Zr4N3 (space group R3m) by ML-r2SCAN -> Drude plasma frequency 2.54 eV
Li26YAu27 (space group Pm-3m, no. 221) by ML-r2SCAN -> Drude plasma frequency 5.69 eV
ScMn6Nb4Ga12 (space group P-62m, no. 189) by ML-r2SCAN -> Drude plasma frequency 2.35 eV
Chevrel-phase ErMo6Se8 by ML-r2SCAN -> Drude plasma frequency 1.32 eV
Mg3Ag7Hg2 (space group C2/m) by ML-r2SCAN -> Drude plasma frequency 6.94 eV
Zr2Zn32Ag6RuRh3 (space group P-3m1, no. 164) by ML-r2SCAN -> Drude plasma frequency 3.45 eV
La2Fr3PtGe4 (space group Fddd) by ML-r2SCAN -> Drude plasma frequency 1.37 eV
Ca2Ga3In4 (space group Pnma, no. 62) by ML-r2SCAN -> Drude plasma frequency 3.43 eV
Ta3Ti10V4Bi2Mo (space group P-1, no. 2) by ML-r2SCAN -> Drude plasma frequency 1.63 eV
Li3Cu4Ge2Au6 (space group I4/mmm, no. 139) by ML-r2SCAN -> Drude plasma frequency 5.70 eV
Y2Mg2ZnGaAu4 (space group C2/m, no. 12) by ML-r2SCAN -> Drude plasma frequency 4.44 eV
SrScRh2Al4 (space group Amm2) by ML-r2SCAN -> Drude plasma frequency 4.01 eV
Cu3Au2Mn2 (space group C2/m, no. 12) by ML-r2SCAN -> Drude plasma frequency 5.30 eV
Ti2CuB3 (space group P3m1, no. 156) by ML-r2SCAN -> Drude plasma frequency 3.11 eV
MnPt3Zn (space group Cmcm, no. 63) by ML-r2SCAN -> Drude plasma frequency 4.05 eV
BaRu4BiS2 (space group P4/mmm) by ML-r2SCAN -> Drude plasma frequency 3.04 eV